Machine-learning estimates, not calculations

We ran ML-estimated r²SCAN+rVV10 on cubic NbIr$_{3}$(100) on top of tetragonal CuInS$_{2}$(110) (remark: this method failed a lab check: work of separation) and found that its work of interfacial separation is 2.6 J m-2. We ran ML-estimated r²SCAN+rVV10 on cubic InTe(100) on top of cubic Na$_{3}$OCl(100) (remark: this method failed a lab check: work of separation) and found that its work of interfacial separation is 1.3 J m-2. We ran ML-estimated r²SCAN+rVV10 on orthorhombic NiSi(111) on top of tetragonal Ta$_{5}$Si$_{3}$(101) and found that its work of interfacial separation is 4.3 J m-2. When cubic TiIr$_{3}$(110) on top of orthorhombic Bi$_{2}$SiO$_{5}$(110) is calculated with ML-estimated r²SCAN+rVV10 (remark: this method failed a lab check: work of separation), the work of interfacial separation is 2.5 J m-2. We ran ML-estimated r²SCAN+rVV10 on monoclinic Ta$_{6}$S(001) on top of trigonal BeF$_{2}$(10-10) (remark: this method failed a lab check: work of separation) and found that its work of interfacial separation is 0.9 J m-2. We ran ML-estimated r²SCAN+rVV10 on R32 Ni3S2(01-12) on Fm-3m RbCl(110) (remark: this method failed a lab check: work of separation) and found that its work of interfacial separation is 0.7 J m-2. We ran ML-estimated r²SCAN+rVV10 on tetragonal CaMoO$_{4}$(112) on top of orthorhombic Ag$_{3}$PS$_{4}$(010) and found that its work of interfacial separation is 0.5 J m-2. We ran ML-estimated r²SCAN+rVV10 on orthorhombic Ni$_{2}$Si(100) on top of hexagonal LaGa$_{2}$(0001) and found that its work of interfacial separation is 3.1 J m-2. When P63/mmc Ru(10-10) on F-43m NdPdBi(110) is calculated with ML-estimated r²SCAN+rVV10 (remark: this method failed a lab check: work of separation), the work of interfacial separation is 3.1 J m-2. When tetragonal TaAs(103) on top of cubic Nb(100) is calculated with ML-estimated r²SCAN+rVV10, the work of interfacial separation is 3.5 J m-2. We ran ML-estimated r²SCAN+rVV10 on orthorhombic Cu$_{3}$Al(100) on top of cubic VH$_{2}$(111) and found that its work of interfacial separation is 2.2 J m-2. We ran ML-estimated r²SCAN+rVV10 on orthorhombic Ni$_{2}$Ge(100) on top of trigonal La$_{2}$O$_{3}$(01-11) (remark: this method failed a lab check: work of separation) and found that its work of interfacial separation is 1.3 J m-2. We ran ML-estimated r²SCAN+rVV10 on a Rh(111) coating on matlockite-structured LaOBr(001) (remark: this method failed a lab check: a work of adhesion's change between two substrates) and found that its work of separation (WoS) is 0.6 J m-2. We ran ML-estimated r²SCAN+rVV10 on hexagonal SrAg$_{5}$(10-10) on top of hexagonal La$_{10}$Si$_{8}$O$_{3}$(10-10) and found that its work of interfacial separation is 1.8 J m-2. When tetragonal Mo$_{2}$N(100) on top of orthorhombic HfSi(001) is calculated with ML-estimated r²SCAN+rVV10, the work of interfacial separation is 3 J m-2. We ran ML-estimated r²SCAN+rVV10 on Sr(111) on ZrSi(111) (FeB structure) (remark: this method has passed no lab check, and failed one on pairs that react) and found that its work of separation (WoS) is 1.6 J m-2. We ran ML-estimated r²SCAN+rVV10 on hexagonal Ta$_{5}$N$_{6}$(0001) on top of cubic PdSb$_{2}$(111) and found that its work of interfacial separation is 2.3 J m-2. When hexagonal NbGe$_{2}$(0001) on top of hexagonal CdSe(0001)B is calculated with ML-estimated r²SCAN+rVV10 (remark: this method failed a lab check: work of separation), the work of interfacial separation is 1.2 J m-2. When orthorhombic GeS(100) on top of rhombohedral Sb$_{2}$Te$_{3}$(0001) is calculated with ML-estimated r²SCAN+rVV10, the work of interfacial separation is 0.3 J m-2. We ran ML-estimated r²SCAN+rVV10 on tetragonal In(001) on top of orthorhombic CaTi$_{2}$O$_{4}$(010) and found that its work of interfacial separation is 1.4 J m-2. When Pbcn FeAl3Si2(100) on I41/amd YSi2(101) is calculated with ML-estimated r²SCAN+rVV10, the work of interfacial separation is 2 J m-2. We ran ML-estimated r²SCAN+rVV10 on P63/mmc Ti2GaN(0001) on P-3m1 Ba5Ta4O15(0001) (remark: this method failed a lab check: work of separation) and found that its work of interfacial separation is 0.6 J m-2. When hexagonal ZrB$_{2}$(10-11) on top of tetragonal CoGa$_{3}$(001) is calculated with ML-estimated r²SCAN+rVV10, the work of interfacial separation is 3.2 J m-2. We ran ML-estimated r²SCAN+rVV10 on cubic LaPb$_{3}$(100) on top of cubic TaN(100) and found that its work of interfacial separation is 1.3 J m-2. We ran ML-estimated r²SCAN+rVV10 on P4/nmm TaMoN(001) on Cmcm SrSn(111) and found that its work of interfacial separation is 1.1 J m-2. When monoclinic Nb$_{2}$Se$_{3}$(10-1) on top of tetragonal Sr$_{3}$SiO$_{5}$(110) is calculated with ML-estimated r²SCAN+rVV10 (remark: this method failed a lab check: work of separation), the work of interfacial separation is 1 J m-2. We ran ML-estimated r²SCAN+rVV10 on a Ni(001) coating on M′-fergusonite-structured YTaO$_{4}$(−111) (remark: this method failed a lab check: a work of adhesion's change between two substrates) and found that its work of separation (WoS) is 1.5 J m-2. When rhombohedral KYS$_{2}$(0001) on top of tetragonal CdZnTe$_{2}$(100) [zincblende (110)] is calculated with ML-estimated r²SCAN+rVV10, the work of interfacial separation is 0.2 J m-2. We ran ML-estimated r²SCAN+rVV10 on orthorhombic Mo$_{2}$C(111) on top of tetragonal MoSi$_{2}$(001) and found that its work of interfacial separation is 4.1 J m-2. When tetragonal Gd$_{2}$BiO$_{2}$(001) on top of cubic HfRu(100) is calculated with ML-estimated r²SCAN+rVV10, the work of interfacial separation is 3.5 J m-2. When trigonal Ag$_{2}$F(01-11) on top of tetragonal BaHCl(101) is calculated with ML-estimated r²SCAN+rVV10 (remark: this method failed a lab check: work of separation), the work of interfacial separation is 1.1 J m-2. We ran ML-estimated r²SCAN+rVV10 on rhombohedral InSe(0001) on top of trigonal SrZn$_{2}$P$_{2}$(0001) and found that its work of interfacial separation is 0.5 J m-2.